1. Mg₂₆PbO₂₇ (No. 225): ML-r2SCAN0 estimated band gap 5.82 eV
2. La₂O₃ (No. 43): ML-r2SCAN hole mass 3.9 m_e
3. Al₂HfO₅ (No. 36), at a temperature of 300 K: ML-r2SCAN isotopically pure lattice thermal conductivity 8.6 W/(m K)
4. amorphous As₇Ge₂₀Se₄₅Te₂₈: ML-r2SCAN+rVV10 (remark: a learned potential made the glass) formation energy -0.07 eV/atom
5. ordered Hg₀.₅Zn₀.₅O₂C₂N₂ (No. 129): ML-HSE06 estimated band gap 4.33 eV
6. monolayer GaS on Rh(110): ML-r2SCAN+rVV10 with HSE06 band edges (remark: this method failed a lab check) electron barrier 0.97 eV
7. CdSnO₃ (No. 167): ML-GW (G0W0@r2SCAN) estimated band gap 2.87 eV
8. bilayer Hf₂PTe₂: ML-r2SCAN+rVV10 (remark: this method failed a lab check) work of separation 0.355 J/m²
9. ScInO3 (Pnma): ML-r2SCAN mean electron effective mass 0.44 electron masses
10. AgTaMoS₄ (No. 63): ML-r2SCAN and r2SCAN+rVV10 static dielectric constant 14.7
11. Ni2In on InGaAs2(110): ML-r2SCAN interface energy 0.34 J/m²
12. In₀.₄₃₇₅Al₀.₅₆₂₅As₀.₇₅Sb₀.₂₅/In₀.₅Al₀.₃₁₂₅Ga₀.₁₈₇₅As heterojunction, coherently strained to (110)-oriented InP: ML-HSE06+SOC (remark: this method failed a lab check) electron barrier from the first layer into the second -0.39 eV
13. amorphous Zn₀.₆₁Hf₀.₁₈Y₀.₁₇Ti₀.₀₄O₁.₃₀₅: ML-r2SCAN+rVV10 (remark: a learned potential made the glass) formation energy -2.56 eV/atom
14. Ba₄ZrGe₃O₁₂ (No. 107): ML-r2SCAN mean linear thermal expansion at 300 K 9.8 ppm/K
15. amorphous Ga14S86: ML-r2SCAN+rVV10 (remark: a learned potential made the glass) density 2.38 g/cm³
16. C₁₀H₁₆MgO₁₄ (No. 10): ML-HSE06 estimated band gap 4.05 eV
17. BaRa7Sr8Mn16O48 (R3m): ML-r2SCAN+U+rVV10 hole mass 6.0 m_e
18. Si₀.₉₃₇₅Ge₀.₀₆₂₅/In₀.₃₁₂₅Al₀.₆₈₇₅As₀.₃₁₂₅P₀.₆₈₇₅ heterojunction, coherently strained to (001)-oriented Si₀.₅Ge₀.₅: ML-HSE06+SOC (remark: this method failed a lab check) electron barrier from the first layer into the second 0.46 eV
19. MnPI₇ (112̄0) (No. 160): ML-r2SCAN+rVV10 ionization potential 6.03 eV
20. GdSi₂/diamond(111): ML-r2SCAN with HSE06 band edges (remark: this method failed a lab check; 4f levels left out) electron barrier 4.11 eV
21. Cu7Pd24Pt (Fm-3m), (210) surface: ML-PBEsol surface energy 1.96 J/m²
22. BaAl₂Se₄ (No. 87): ML-r2SCAN+rVV10 mean electron effective mass 0.57 electron masses
23. BaZnMn₂O₆ (No. 123), migration of the O vacancy, path: the easiest: ML-r2SCAN+U on a learned potential's paths migration barrier 0.92 eV
24. β-Al0.5Ga1.5O3/β-Al1.25Ga0.75O3 on β-Ga2O3(−201): an ML model of a dielectric-dependent hybrid+SOC (remark: this method failed a lab check) electron barrier from the first layer into the second 0.69 eV